Rough figures, taken from calculations and perturbed at random

rhombohedral AlLaO3, Sr at the La position adjacent to Sr at the La position; approximate HSE (remark: the host may rearrange around Sr_La–Sr_La(+1)); binding energy (positive if they attract) (Fermi level at the valence band's top): -0.03 eV
wurtzite GaN in P63mc, vacancy of Ga next to interstitial H; approximate HSE; binding energy (positive if they attract) (between neutral defects): 5.24 eV
rutile TiO2 in P42/mnm, Al on Ti's site next to Mg on Ti's site; approximate HSE (remark: sensitive to the host's soft mode; the host may rearrange around Al_Ti–Mg_Ti(+1)); binding energy (positive if they attract) (Al_Ti(+1) + Mg_Ti(0) → Al_Ti–Mg_Ti(+1)): 0.31 eV
In2O3 in Ia-3, Na migration by the interstitial mechanism, bixbyite, charge +1; approximate r²SCAN; migration barrier (in all three dimensions): 0.9 eV
zinc-blende BN in F-43m, cubic, Si hopping between interstitial positions, net charge 0; approximate r²SCAN (remark: At the highest saddle the closed shell isn't the lowest electronic state); migration barrier (in all three dimensions): 5.91 eV
cubic diamond (C), S on a lattice site adjacent to Sn on a lattice site; approximate HSE (remark: S_C–Sn_C(0) has rearranged away from the named sites; the host may rearrange around S_C–Sn_C(0); S_C–Sn_C(0) may not be converged); transition level above valence band (+1/0): 3.03 eV
HfO2 in Pca21, Ti on Hf's site next to interstitial O; approximate HSE; binding energy (positive if they attract) (between neutral defects): 0.57 eV
hexagonal La2O3 in P-3m1, trigonal, O-vacancy-assisted migration of O-site Cl, singly positive; approximate r²SCAN (remark: If the spin changes on the way, to 2 unpaired electrons, the barrier in r2SCAN could be as low as 2.40 eV; If the spin changes on the way, to 2 unpaired electrons, the barrier in HSE06 could be as low as 2.57 eV); migration barrier (within the (0 0 1) plane): 2.18 eV
2H-WS2 in P6_3/mmc, hexagonal, tungsten divacancy; approximate HSE (remark: v_W–v_W(-3) may not be converged); binding energy (positive if they attract) (v_W(-2) + v_W(-1) → v_W–v_W(-3)): 1.33 eV
zinc-blende GaAs in F-43m, cubic, B at the Ga position adjacent to Zn at the Ga position; approximate HSE; binding energy (positive if they attract) (Fermi level at the conduction band's bottom): -0.15 eV
zircon-type HfSiO4 in I4_1/amd, tetragonal, Pt hopping between interstitial positions, doubly positive; approximate HSE; migration barrier (along [0 0 1]): 1.19 eV
diamond cubic Si in Fd-3m, B on Si's site next to In on Si's site; approximate HSE; transition level above valence band (-1/-2): 0.3 eV